Surrogate-model predictions

HfZrO4 (Pc), complex formed by calcium at the zirconium position and silicon at the zirconium position, atomically ordered alloy by surrogate hybrid DFT (HSE06) => binding energy of the complex (> 0 is attractive) for (Ca_Zr–Si_Zr)⁴⁻ from Ca_Zr²⁻ + Si_Zr²⁻ -0.22 eV
2H-MoS2, complex formed by aluminum at the molybdenum position and the vanadium interstitial by ML-hybrid DFT (HSE06) (remark: shallow levels aren't counted) => charge-state transition level (0/-) referenced to the VBM 0.62 eV